Approximate values: calculated results with some random noise added.

Property: segregation energy per defect; system: the Σ13(510) boundary of W with P occupying interstitial position 3; approximate r²SCAN (VASP, on a learned potential's structure, cutoff ev: 450, mesh ang: 32, semicore: True) value: -1.75 eV.
For reference, the approximate r2SCAN segregation energy (from the interior of In0.5Al0.5As) for F as an interstitial at the interface of In0.5Al0.5As on In0.5Ga0.5As(001) (0.72×10¹⁴ per cm²) is about 0.0 eV.
For interstitial O next to interstitial O in InGaZnO4 (P2/m, an ordered alloy) (remark: O_i–O_i(-4) may not be converged; at or just beyond a band edge in HSE06), we find the approximate PBE0 transition level above valence band (-2/-4) to be 3.71 eV.
In this work, the shift of the electron barrier for the selenium impurity occupying silicon site 2 in plane 2, surrounded by 4 Si, at an amorphous Ni0.50Si0.50 contact on silicon (sample 4) at the approximate HSE06 + spin-orbit coupling level is about -0.6 eV.
